Estimates for ideal, clean interfaces

Within estimated r2SCAN+rVV10, a film of NiS(11-20) [R3m] on Co(10-10) [P6₃/mmc] is found to have a work of separation of 2.9 J/m².
P-4m2 InGaAs2(001) [zincblende (100)] on R-3m Tl2O(0001) was studied in estimated r2SCAN+rVV10, where its work of separation equals 0.4 J/m².
Within estimated r2SCAN+rVV10, a film of Hf(0001) [P6₃/mmc] on BaSb₂O₆(11-20) [P-31m] (remark: this method failed a lab check: work of separation) is found to have a work of separation of 5 J/m².
Pm-3m CuAu3(100) on P-3m1 ZrTe2(0001) was studied in estimated r2SCAN+rVV10, where its work of separation equals 1 J/m².
a film of Cu(111) [Fm-3m] on Bi₂O₂S(110) [Pnnm] was studied in estimated r2SCAN+rVV10 (remark: this method failed a lab check: work of separation), where its work of separation equals 0.8 J/m².
Within estimated r2SCAN+rVV10, P21/m ZrTe3(10-1) on P63/mcm Zr5Ge3(10-10) is found to have a work of separation of 2.5 J/m².
Au(111) on Ta-ended Ta2B(001) (CuAl2 structure) was studied in estimated r2SCAN+rVV10 (remark: this method has passed no lab check, and failed one on pairs that react), where its work of separation equals 4.1 J/m².
Al(111) on B-ended YB2(0001) (aluminium diboride structure) was studied in estimated r2SCAN+rVV10 (remark: this method has passed no lab check, and failed one on pairs that react), where its work of separation equals 3.8 J/m².
Within estimated r2SCAN+rVV10, a film of Cu₂GeS₃(010) [Cc] on Cu₂SnS₃(010) [Cc] is found to have a work of separation of 1.3 J/m².
Within estimated r2SCAN+rVV10, a film of NbO(100) [Pm-3m] on Ag(111) [Fm-3m] is found to have a work of separation of 2.4 J/m².
Within estimated r2SCAN+rVV10, a film of RhSi(100) [P2₁3] on Ca(110) [Fm-3m] is found to have a work of separation of 2.2 J/m².
a film of YScO₃(001) [Pnma] on InGaP₂(112) [P-4m2] [zincblende (110)] was studied in estimated r2SCAN+rVV10, where its work of separation equals 1.5 J/m².
Within estimated r2SCAN+rVV10, P42/mnm IrO2(101) on P212121 BaGeO3(001) (remark: this method failed a lab check: work of separation) is found to have a work of separation of 1.3 J/m².
Within estimated r2SCAN+rVV10, Fm-3m Ag(100) on Fd-3m LuIr2(110) is found to have a work of separation of 2.7 J/m².
Within estimated r2SCAN+rVV10, a film of SiC(110) [F-43m] on PtAs₂(110) [Pa-3] is found to have a work of separation of 3.2 J/m².
a film of MgSiAs₂(001) [I-42d] on FeAs₂(101) [Pnnm] was studied in estimated r2SCAN+rVV10, where its work of separation equals 1.9 J/m².